compound, symmetry, functional, C12 [GPa]
K6ZnS4, "P63mc, no. 186", ML-r2SCAN+rVV10, 20